Machine-learning estimates for materials that may not exist.

Compound, Symmetry, Case, Method, Remark, Result
Fe9Ge, No. 166, "Ge_Fe–Fe_Ge double antisite, charge: 0", ML-DFT-r2SCAN, -, energy to exchange two nearby atoms 0.17 eV
cubic In2O3(100) covered by orthorhombic ScAlO3(001), -, -, ML-r²SCAN+rVV10 with HSE06 band edges, -, valence offset (film less substrate) -0.28 eV
NiFeV(Ta2O7)2, No. 1, T = 300 K, ML-r²SCAN+U, -, isotopically pure lattice thermal conductivity 5.1 W/(m K)
solid solution of magnesium in copper at a temperature of 600 K, -, -, ML-DFT-r2SCAN, -, free energy of segregation to grain boundaries -0.46 eV
Ca6SbP3, No. 11, T = 300 K, ML-r²SCAN+rVV10, -, isotopically pure lattice thermal conductivity 1.90 W/(m K)
Ca2GeSi, P21/m, (10-1) surface, ML-DFT-PBEsol, -, surface energy 0.61 J/m2
KAuH3, I4/mmm, Sr on Au's site, ML-r²SCAN with HSE06 band edges, further charges may be stable, transition level above valence band (+1/0) 1.90 eV
Tl2RuCl2F4, No. 2, -, ML-DFT-HSE06, -, estimated band gap 1.99 eV
Ag(111)/monolayer PbI2 contact, -, -, ML-r²SCAN+rVV10 with HSE06 band edges, this method failed a lab check, electron barrier -0.25 eV
"NbRh contact to Si(100), with Ge segregation", -, -, ML-r²SCAN with HSE06 band edges, this method failed a lab check, electron barrier 0.52 eV
"amorphous silicon lanthanum oxynitride (La/(Si+La) = 0.44, N/(N+O) = 0.3)", -, -, ML-DFT-r2SCAN, a learned potential made the glass, estimated gap with tail states 3.28 eV
LiLa2MnAlP4, P21, -, ML-DFT-r2SCAN, -, energy of formation -1.18 eV/atom
Sc6PdCu5, Cmmm, -, ML-DFT-r2SCAN, -, shear modulus 43.7 GPa
Sn(100) on bixbyite-structured In2O3(110), -, -, ML-r²SCAN+rVV10, this method failed a lab check, work of separation 1.07 J/m²
amorphous Y36Al33Se31 oxide, -, -, ML-DFT-r2SCAN, a learned potential made the glass, estimated gap with tail states 3.66 eV
SrPt, P63/mmc, -, ML-DFT-r2SCAN, -, shear modulus 26.8 GPa
CdGaAsTe, No. 31, -, ML-DFT-r2SCAN, -, bulk modulus 51.8 GPa
SrCuO2, No. 62, "Sr_Cu–Cu_Sr double antisite, charge: 0", ML-DFT-r2SCAN, -, energy to exchange two nearby atoms 3.00 eV
cubic Si(100) with a hexagonal Ti2AlC(0001) overlayer, -, -, ML-r²SCAN+rVV10, this method failed a lab check, work of separation 3.84 J/m²
a-Ga0.07Ge0.08As0.11Te0.74, -, -, ML-r²SCAN+D3, a learned potential made the glass, formation energy 0.04 eV/atom
Hf2IrNi3, No. 194, (21-30)-oriented surface, ML-DFT-r2SCAN, -, work function 4.05 eV
MoN contact to AlN(0001), -, -, ML-r²SCAN with HSE06 band edges, this method failed a lab check, electron barrier 2.99 eV
Sc4CuIn, No. 15, (130)-oriented surface, ML-DFT-r2SCAN, -, work function 3.51 eV
LiBaNbSiO6, Fddd, -, ML-DFT-r2SCAN, -, energy of formation -2.98 eV/atom
Mo3Os contact to Ga2AsSb(001), -, -, ML-r²SCAN with HSE06 band edges, this method failed a lab check, electron barrier 0.16 eV
Fe(110)/monolayer PtSe2 contact, -, -, ML-r²SCAN+rVV10, -, unrelaxed work of separation 1.81 J/m²
Ca3Ga2P4, No. 58, "(110)-oriented surface, from the bulk band edges", ML-DFT-HSE06, -, ionization energy 3.73 eV
amorphous Sb68Ti17Al11Y4 oxynitride with 26% N, -, -, ML-DFT-r2SCAN, a learned potential made the glass, formation energy -1.71 eV/atom
BaCu2Zn3, Cmcm, -, ML-DFT-r2SCAN, -, bulk modulus 66 GPa
BaFeN2, No. 15, (110)-oriented surface, ML-DFT-PBEsol, -, work function 1.89 eV
"amorphous lutetium silicon aluminum oxynitride (Si/(Lu+Si+Al) = 0.33, Al/(Lu+Si+Al) = 0.25, N/(N+O) = 0.11)", -, -, ML-DFT-r2SCAN, a learned potential made the glass, static dielectric constant 10.4
V3Pt on ZnO(000-1), -, -, ML-DFT-r2SCAN, -, interface energy -0.78 J/m²